Surrogate-model predictions for real and hypothetical materials (not first-principles results):

Calculations on a film of Pnma Cr3C(010) on R-3m MgCN2(01-12) with ML-r2SCAN+rVV10 with HSE06 band edges (remark: this method failed a lab check) yield a Φ_Bp of 3.16 eV.
Calculations on a film of Fm-3m Ag(111) on F-43m AlAs(110) with ML-r2SCAN+rVV10 with HSE06 band edges (remark: this method failed a lab check) yield a Φ_Bp of 1.05 eV.
Calculations on Pm-3n Cr3Si(100) on Fm-3m SrSe(100) with ML-r2SCAN+rVV10 with HSE06 band edges (remark: this method failed a lab check) yield a Φ_Bp of 2.31 eV.
Calculations on a film of Pm-3m MgAg(110) on Cmcm Ta3N5(001) with ML-r2SCAN+rVV10 with HSE06 band edges (remark: this method failed a lab check) yield a Φ_Bp of 2.09 eV.
Calculations on a film of Pa-3 PdAs2(110) on Fm-3m BaF2(110) with ML-r2SCAN+rVV10 with HSE06 band edges (remark: this method failed a lab check) yield a Φ_Bp of 4.96 eV.
With ML-r2SCAN+rVV10 with HSE06 band edges, we obtain for a film of Fm-3m Al(111) on Fm-3m Cs2ZrCl6(111) (remark: this method failed a lab check) a Φ_Bp of 3.87 eV.
Calculations on a film of P2_1/m MoTe2(001) on P2_12_12 As2SO6(001) with ML-r2SCAN+rVV10 with HSE06 band edges (remark: this method failed a lab check) yield a Φ_Bp of 3.08 eV.
Calculations on a film of Fm-3m Ir(111) on Pm-3m CsBr(110) with ML-r2SCAN+rVV10 with HSE06 band edges (remark: this method failed a lab check) yield a Φ_Bp of 2.79 eV.